Approximate values from a learned model for known or invented materials (not simulated directly):

ML-r²SCAN run on ZrPt9In2 in P4/mmm finished: average imaginary part of the interband relative permittivity (800–2500 nm) = 30.0
ML-r²SCAN run on orthorhombic CaHf₃Ni₂ in Pmc2₁, No. 26 finished: average imaginary part of the interband relative permittivity (800–2500 nm) = 29.4
ML-r²SCAN run on orthorhombic Ag₂Al₅Cs in Immm, No. 71 finished: average imaginary part of the interband relative permittivity (800–2500 nm) = 28.9
ML-r²SCAN run on tetragonal MnNi₂Sc₂Si in P4/nmm, No. 129 finished: average imaginary part of the interband relative permittivity (800–2500 nm) = 35.4
ML-r²SCAN run on orthorhombic Al₂Lu₃N₄SnTi₄ in Pmma, No. 51 finished: average imaginary part of the interband relative permittivity (800–2500 nm) = 31.0
ML-r²SCAN run on tetragonal AsNi₆Se₂ in I4mm, No. 107 finished: average imaginary part of the interband relative permittivity (800–2500 nm) = 40.6
ML-r²SCAN run on hexagonal Co₄LaMn in P6̄m2, No. 187 finished: average imaginary part of the interband relative permittivity (800–2500 nm) = 44.6
ML-r²SCAN run on monoclinic InPd₄Si₃Y₂ in P2/m, No. 10 finished: average imaginary part of the interband relative permittivity (800–2500 nm) = 28.8
ML-r2SCAN+rVV10 run on Y4GaTeSe2 in P2/m finished: average imaginary part of the interband relative permittivity (800–2500 nm) = 15.7
ML-r²SCAN run on orthorhombic CaIr₂Mg₃ in Cmmm, No. 65 finished: average imaginary part of the interband relative permittivity (800–2500 nm) = 26.1
ML-r²SCAN run on tetragonal Pd₉Ti₂Zr in P4/mmm, No. 123 finished: average imaginary part of the interband relative permittivity (800–2500 nm) = 23.8
ML-r²SCAN run on tetragonal Fe₄SnTi₅ in P4/mmm, No. 123 finished: average imaginary part of the interband relative permittivity (800–2500 nm) = 35.4
ML-r²SCAN run on orthorhombic HfIr₃Zr₂ in Immm, No. 71 finished: average imaginary part of the interband relative permittivity (800–2500 nm) = 28.3
ML-r²SCAN run on monoclinic Hf₂Ir₂Zn in C2/c, No. 15 finished: average imaginary part of the interband relative permittivity (800–2500 nm) = 38.8
ML-r²SCAN run on orthorhombic In₂MgRh₂ in Imma, No. 74 finished: average imaginary part of the interband relative permittivity (800–2500 nm) = 24.6
ML-r²SCAN run on CuRh5In4 in P4/mmm finished: average imaginary part of the interband relative permittivity (800–2500 nm) = 30.0